Estimates, from a fitted model

compound | ML-estimated band gap [eV]
tetragonal Sc2Ca3Cl2O5 [I4/mmm] 5.5
calcium lanthanum tantalum oxide Ca2LaTaO6 4.7
orthorhombic H6CuBr2N2 [Cmcm] 2.7
OSe2NF5 4.3
Cd2TeS 1.7
Rb2Sn2Br3Cl3 2.7
AlHgPSe 1.7
AsOsO 1.5
BiOBr0.9I0.1 2.3
HfSnTe4Pd3S3 0.49
SnLi2Y2P2Se10 1.7
Hg2Sn0.08Ge0.92Se4 1.2
GeSiAg2O4 2.8
rubidium platinum bromide Rb2PtBr6 1.8
Sc2BP3O12 6.6
cadmium lead oxide CdPb2O5 1.8
Hg7Cs19C4S19N4F19 2.9
Ca10Ge16Co3.6B2.4O51 3.6
Cr2K3As3S12 1.4
Bi3SbCl6O4 2.8
Sr3Ge0.1Si0.9O 0.79
palladium gallium telluride Pd0.5Ga0.5Te1.95 0.39
lutetium thulium vanadium oxide Lu0.63Tm0.37VO4 3.6
potassium bismuth selenide K3BiSe4 1.4
monoclinic K2SmP2O7 [P21/c] 6.6
Na2Te0.98O0.02 2.3
As2SeI2O11 3.7
holmium iron chromium oxide HoFe0.8Cr0.2O3 2.0
potassium indium carbide K4In4C19 2.5
MgGe0.6Si0.4N2 4.6
Ge0.03Tl0.95Se0.97Te0.05 1.0
HgAgNaGeSe4 1.5